Formula & Space group & Functional & Result \\
\hline
AsGeZr$_{2}$(10-1) surface & P2$_{1}$/m & an ML model of the study of adsorption in HSE06 (starting from r2SCAN's structures) & adsorption energy of N by HSE06 -0.28 eV \\
CoRh$_{3}$Si$_{4}$(011) surface & Pm & ML-RPBE & adsorption energy of O by RPBE -0.13 eV \\